Task: estimate the ML-HSE06 with spin-orbit coupling where it matters, over all directions result for InSe$_{3}$Si in P4/mmm.
Answer: electron effective mass 0.24 m_e

Task: estimate the ML-DFT-r2SCAN result for AuCa$_{2}$Mg$_{3}$ in P4/nmm.
Answer: bulk modulus 36 GPa

Task: estimate the ML-HSE06 + spin-orbit coupling result for Hg0.1875Cd0.8125Se0.125Te0.875/CdTe on Hg0.625Mg0.375Te(001) (remark: this method failed a lab check).
Answer: electron barrier from the first layer into the second 0.4 eV

Q: What does ML-DFT-r2SCAN give for AgCoFe$_{3}$Zn in P4mm?
A: The shear modulus is 53 GPa.

Q: What does ML-DFT-r2SCAN give for ClInO$_{3}$Te in Pnma?
A: The electronic permittivity is 3.8.

Task: estimate the ML-HSE06 + spin-orbit coupling result for the Al$_{0.625}$Ga$_{0.375}$N/In$_{0.125}$Al$_{0.75}$Ga$_{0.125}$N heterojunction on GaN(0001) (remark: this method failed a lab check).
Answer: hole barrier from the first layer into the second 0.0 eV

Task: estimate the ML-r²SCAN+rVV10 result for the (0001) surface of CdPdO3 in R-3.
Answer: ionization potential 5.8 eV

Task: estimate the ML model of a dielectric-dependent hybrid + spin-orbit coupling result for β-Al1.25In0.25Ga0.5O3/β-Al1.5In0.25Ga0.25O3 on β-Al0.75Ga1.25O3(−201) (remark: this method failed a lab check).
Answer: electron barrier from the first layer into the second 0.2 eV

Q: What does ML-r²SCAN with hybrid band edges give for amorphous Si$_{0.6}$Mg$_{0.4}$O$_{1.6}$ deposited on Si (remark: a learned potential made the glass; this method failed a lab check)?
A: The electron barrier is 2.3 eV.

Q: What does ML-DFT-r2SCAN give for a dilute P solute in Hf in P63/mmc?
A: The heat of solution from its element is -0.8 eV.

Q: What does ML-DFT-PBEsol give for CoNTa$_{3}$(0 2 1) in Cmcm?
A: The surface energy is 3.0 J/m2.

Q: What does ML-DFT-r2SCAN give for Na in Ru at 600 K?
A: The free energy of segregation to grain boundaries is -0.9 eV.

Q: What does ML-DFT-r2SCAN give for Cs6Li3Y2AlF18 in P2?
A: The formation energy is -3.6 eV/atom.

Q: What does ML-DFT-r2SCAN give for Bi dissolved in Pt at 800 K?
A: The free energy of segregation to grain boundaries is -0.7 eV.

Task: estimate the ML-r²SCAN+rVV10 with HSE06 band edges result for MgSiN$_{2}$(100) grown on Y$_{6}$WO$_{12}$(11$\bar{2}$0), coincidence cell 4.
Answer: valence offset (film less substrate) 1.0 eV

Q: What does ML-r²SCAN with HSE06's shift give for Y$_{44}$Te$_{30}$Se$_{26}$ glass (at.%) (remark: a learned potential made the glass; this method failed a lab check)?
A: The predicted Tauc gap is 2.1 eV.

Task: estimate the ML-r²SCAN+rVV10 with HSE06 band edges result for the AlB$_{2}$(0001)/Ag$_{2}$SiO$_{3}$(001) interface (remark: this method failed a lab check).
Answer: electron barrier 0.4 eV

Task: estimate the ML-r²SCAN+U+rVV10 result for CoSeSO6F2 in P-1 (at 300 K).
Answer: isotopically pure lattice thermal conductivity 1.9 W/(m K)

Q: What does an ML model of the study of adsorption in HSE06+D4 (starting from r²SCAN+rVV10's structures) give for ordered Hf$_{0.5}$Ti$_{1.5}$AlGeN(1 0 2) in Pmmm?
A: The adsorption energy of COOH by HSE06+D4 is -2.0 eV.

Task: estimate the ML-r²SCAN+rVV10 result for Mo(100)/Ba$_{2}$BiSbO$_{6}$(01$\bar{1}$2) (remark: this method failed a lab check).
Answer: work of separation 2.0 J/m²

Task: estimate the ML-r²SCAN with HSE06 band edges result for the ScPt/AlN(10$\bar{1}$0) contact (remark: this method failed a lab check).
Answer: electron barrier 2.6 eV

Q: What does ML-r²SCAN with hybrid band edges give for amorphous TaFeO4 on GaN (remark: a learned potential made the glass; this method failed a lab check)?
A: The electron barrier is 1.3 eV.

Task: estimate the ML-r²SCAN+rVV10 with HSE06 band edges result for the Ni$_{5}$Ge$_{3}$(100)/hexagonal Si$_{3}$N$_{4}$(10$\bar{1}$0) interface (remark: this method failed a lab check).
Answer: electron barrier 4.0 eV

Task: estimate the ML-r²SCAN+rVV10 result for Nb$_{15}$RhS$_{32}$ in P4/mmm.
Answer: formation energy -1.1 eV/atom

Task: estimate the ML-DFT-r2SCAN result for NbRu2Ir in I41/acd.
Answer: bulk modulus 306 GPa

Task: estimate the ML model of a dielectric-dependent hybrid + spin-orbit coupling result for the β-Al$_{0.75}$Ga$_{1.25}$O$_{3}$/β-AlGaO$_{3}$ heterojunction on β-Ga$_{2}$O$_{3}$(010) (remark: this method failed a lab check).
Answer: hole barrier from the first layer into the second 0.0 eV

Q: What does ML-DFT-r2SCAN give for Ca$_{3}$Ga$_{3}$Hg$_{3}$Ni$_{6}$Sr$_{2}$(10$\bar{1}$0) in P31m?
A: The work function is 3.1 eV.

Q: What does ML-DFT-r2SCAN give for the thorium–tin anti-site defect pair in Rh$_{3}$Sn$_{2}$Th in P6$_{3}$/mmc (charge: 0)?
A: The energy to exchange two nearby atoms is 1.5 eV.

Task: estimate the ML-r²SCAN+rVV10 result for AlRb$_{3}$Se$_{3}$ in C2/m.
Answer: formation energy -1.4 eV/atom

Q: What does ML-DFT-r2SCAN give for GdO$_{3}$Ta in Amm2?
A: The static dielectric constant is 17.

Task: estimate the ML-DFT-r2SCAN result for Hf$_{3}$Ta in I4/mmm.
Answer: shear modulus 56 GPa

Task: estimate the ML-DFT-r2SCAN result for magnesium telluride(1 1 0) in I4.
Answer: surface energy 0.3 J/m2